Estimated by a model fitted to DFT

- InGaZnO4 (P2/m), Ge_In-Li_Zn complex, an ordered alloy: surrogate HSE06 binding energy (positive if they attract) (Ge_In(+1) + Li_Zn(0) → Ge_In–Li_Zn(+1)) 0.12 eV